AlSiSe<sub>3</sub> in P-31m, bromine substitutional on selenium (Br<sub>Se</sub>) / ML-r²SCAN+rVV10 with HSE06 band edges (remark: further charges may be stable) / trap level E<sub>t</sub> − E<sub>v</sub> (0/-) 2.06 eV
ZrPd6Mg in P4/mmm / ML-DFT (r2SCAN) / E<sub>form</sub> -0.69 eV per atom
amorphous N81Nb19 oxide / ML-r²SCAN+rVV10 (remark: a learned potential made the glass) / E 41.8 GPa
Y<sub>2</sub>MnFe<sub>2</sub>Ni<sub>16</sub>Ir in Pmm2, neutral nickel vacancy (V<sub>Ni</sub>), Ni-rich / ML-DFT (r2SCAN) / energy of formation 1.07 eV
CrV3W2 in P-3m1 / ML-DFT (r2SCAN) / intraband plasma frequency 5.23 eV
VW2Co in P4/mmm, (203) surface / ML-DFT (r2SCAN) / surface energy γ 3.21 J m⁻²
MgGe2O5 in P-1, Al on Mg's site / ML-hybrid DFT (HSE06) (remark: further charges may be stable) / trap level E<sub>t</sub> − E<sub>v</sub> (+/0) 4.69 eV
Ga12GeC2O24 in P-1, Si on Ge's site / ML-r²SCAN with HSE06 band edges (remark: further charges may be stable) / trap level E<sub>t</sub> − E<sub>v</sub> (0/-) 4.47 eV